Output of a DFT surrogate.

- RbPaH2Br8 in P-1: ML-r2SCAN+rVV10 shifted to the HSE06 gap long-wavelength index of refraction 1.84
- Rb4ICl3 in Cm: ML-r2SCAN shifted to the HSE06 gap with spin–orbit coupling long-wavelength index of refraction 1.594
- Ir<sub>2</sub>BiInF<sub>6</sub> in No. 63: ML-r2SCAN+U+rVV10 shifted to the HSE06 gap long-wavelength index of refraction 2.36
- C15H8BrNS2 in P-1: ML-r2SCAN+rVV10 shifted to the HSE06 gap long-wavelength index of refraction 2.05
- W<sub>3</sub>SnRb<sub>2</sub>O<sub>12</sub> in No. 15: ML-r2SCAN shifted to the HSE06 gap long-wavelength index of refraction 2.01
- BeRbBrAt<sub>2</sub> in No. 11: ML-r2SCAN+rVV10 shifted to the HSE06 gap long-wavelength index of refraction 1.93
- WCoTiNaO<sub>6</sub> in No. 4: ML-r2SCAN+U shifted to the HSE06 gap long-wavelength index of refraction 2.34
- NbInLi<sub>4</sub>O<sub>6</sub> in No. 5: ML-r2SCAN+U shifted to the HSE06 gap long-wavelength index of refraction 1.95
- CsTl<sub>3</sub>Se<sub>2</sub>O<sub>6</sub> in No. 164: ML-r2SCAN shifted to the HSE06 gap long-wavelength index of refraction 1.99
- strontium dialuminate in No. 31: ML-r2SCAN shifted to the HSE06 gap long-wavelength index of refraction 1.62
- PbNiTi in No. 115: ML-r2SCAN shifted to the HSE06 gap long-wavelength index of refraction 4.96
- Sr<sub>3</sub>Se<sub>2</sub>S in No. 71: ML-r2SCAN+rVV10 shifted to the HSE06 gap long-wavelength index of refraction 2.15
- KGa2AlF6 in P-1: ML-r2SCAN shifted to the HSE06 gap long-wavelength index of refraction 1.72
- cesium monoantimonide in No. 19: ML-r2SCAN+rVV10 shifted to the HSE06 gap long-wavelength index of refraction 2.74
- HgMnF<sub>4</sub> in No. 5: ML-r2SCAN+U+rVV10 shifted to the HSE06 gap long-wavelength index of refraction 1.68
- Nb<sub>6</sub>MnTl<sub>2</sub>Cl<sub>18</sub> in No. 148: ML-r2SCAN+U shifted to the HSE06 gap long-wavelength index of refraction 2.40
- Au2TiO3 in P21/m: ML-r2SCAN+rVV10 shifted to the HSE06 gap long-wavelength index of refraction 2.87
- CeFrTe<sub>2</sub> in No. 166: ML-r2SCAN+rVV10 shifted to the HSE06 gap long-wavelength index of refraction 2.25
- InAgSiTe<sub>4</sub> in No. 82: ML-r2SCAN+rVV10 shifted to the HSE06 gap long-wavelength index of refraction 3.01
- IrK<sub>2</sub>Rb<sub>2</sub>O<sub>4</sub> in No. 12: ML-r2SCAN shifted to the HSE06 gap long-wavelength index of refraction 1.87
- NaAgO in I4/mmm: ML-r2SCAN shifted to the HSE06 gap long-wavelength index of refraction 2.04
- perovskite thulium chromite: ML-r2SCAN+U shifted to the HSE06 gap long-wavelength index of refraction 2.10
- Tm2Pt3O9 in P-1: ML-r2SCAN+U shifted to the HSE06 gap long-wavelength index of refraction 2.46
- Te2Ir7Au7S32 in P21: ML-r2SCAN shifted to the HSE06 gap long-wavelength index of refraction 3.35
- C<sub>5</sub>H<sub>13</sub>ClBr<sub>2</sub>O in No. 156: ML-r2SCAN+rVV10 shifted to the HSE06 gap long-wavelength index of refraction 1.63
- strontium hexafluoroarsenate in No. 115: ML-r2SCAN+rVV10 shifted to the HSE06 gap long-wavelength index of refraction 1.397
- TcCa<sub>2</sub>LiN<sub>4</sub> in No. 31: ML-r2SCAN shifted to the HSE06 gap long-wavelength index of refraction 2.39
- Zn<sub>2</sub>AsPO<sub>7</sub> in No. 8: ML-r2SCAN+U shifted to the HSE06 gap long-wavelength index of refraction 1.74
- Rb<sub>2</sub>Al<sub>2</sub>O<sub>7</sub>H<sub>6</sub> in No. 174: ML-r2SCAN shifted to the HSE06 gap long-wavelength index of refraction 1.532
- ErLi<sub>2</sub>RbBr<sub>4</sub>Cl<sub>2</sub> in No. 5: ML-r2SCAN+rVV10 shifted to the HSE06 gap long-wavelength index of refraction 1.71
- BaNd₂NiO₅ in P3̄m1: ML-r2SCAN+U shifted to the HSE06 gap long-wavelength index of refraction 2.05
- Mo<sub>7</sub>UMg<sub>11</sub>C<sub>3</sub>O<sub>33</sub> in No. 15: ML-r2SCAN+U shifted to the HSE06 gap long-wavelength index of refraction 2.05